glassy Al23.5Sr11.1B8.1O54.3N2.9 was studied in ML-r2SCAN+rVV10 (remark: a learned potential made the glass), where its density equals 3.3 g/cm³.
Within ML-r2SCAN+rVV10 with HSE06 band edges, the interface between V(110) and LiYF4(101) is found to have an electron Schottky barrier of 3.4 eV.
Within ML-r²SCAN, Ag2BaNb2O7 (Imm2) is found to have a conduction-band effective mass of 0.7 m0.
Cu(111) on Y2O3(110) (bixbyite structure) was studied in ML-r2SCAN+rVV10 (remark: this method failed a lab check), where its ideal work of separation equals 1.1 J m-2.
La15Y3Al2Au10 (P4/mmm) was studied in ML-GGA-PBEsol, where its estimated band gap equals 0.0 eV.
Within ML-r²SCAN, the (11-26) surface of Hf(TeO3)2 (R-3) is found to have an IP of 6.2 eV.
Within ML-GGA-PBEsol, the (210) Cu2TiO4 surface (Pnma) is found to have an IP of 6.0 eV.
BiCd2O2(SbO4) (Cmc2_1) was studied in ML-r²SCAN (remark: without LO-TO splitting), where its top zone-centre optical mode equals 762 cm⁻¹.
C9H10Cl2CuN2 (P-1) was studied in ML-HSE06, where its estimated band gap equals 3.1 eV.
Within ML-r²SCAN, a-SiO2/(Tl,Cs)Ox/a-HfO2 (Tl:Cs = 75:25 in the interlayer) (remark: a learned potential made the glass; this method failed a lab check; the HfO2 is largely crystalline) is found to have a gate threshold voltage shift of -1.46 V.
AlN(0001) contacted by VB2 was studied in ML-r²SCAN, where its specific interface energy γi equals 2.6 J m-2.
amorphous P oxide was studied in ML-r2SCAN+rVV10 (remark: a learned potential made the glass), where its per-atom formation energy equals -2.2 eV atom⁻¹.
PdBi2/1L-SnS2 was studied in ML-r2SCAN+rVV10, where its unrelaxed W_sep equals 0.4 J m-2.
Within ML-r2SCAN+D3, glassy silicon-antimony-tellurium-selenium (21 at.% Si, 9 at.% Sb, 24 at.% Te and 46 at.% Se) (remark: a learned potential made the glass) is found to have a ΔE_form of -0.2 eV atom⁻¹.
TiGe (Pnma) was studied in ML-r²SCAN, where its average linear thermal expansion coefficient at 300 K equals 10 ppm/K.
Within ML-r²SCAN, the (110) KLiZnGeP4 surface (I-4) (from the bulk band edges) is found to have an IP of 4.2 eV.
amorphous Zn75Ti21Ge4 oxide was studied in ML-r2SCAN+rVV10 (remark: a learned potential made the glass), where its per-atom formation energy equals -2.0 eV atom⁻¹.
Within ML-HSE06+D3, Zn4TeSe3 (Pmm2) is found to have an estimated band gap of 2.0 eV.
Within ML-r²SCAN, glassy W/Si-doped Y2O3 (12 cation % W and 11 cation % Si) (remark: a learned potential made the glass) is found to have a total dielectric constant (electronic + ionic) of 17.
glassy Si-doped Al2O3 (20 cation % Si) was studied in ML-r²SCAN (remark: a learned potential made the glass), where its estimated Eg including tail states equals 4.3 eV.
PbLa4Zr4O15 (P-3c1) was studied in ML-r²SCAN, where its optical permittivity ε_opt equals 4.8.
largely disordered LaZr on amorphous HfO2 with 4.5 O/nm² between them was studied in ML-r²SCAN (remark: a learned potential made the glass), where its rigid work of separation equals 3.6 J m-2.
Sc2PdIn8 (P4/mmm) was studied in ML-r²SCAN, where its modulus of rigidity equals 26 GPa.
Within ML-r2SCAN+rVV10, H13C18S22F17 (Cc) is found to have a conduction-band effective mass of 8 m0.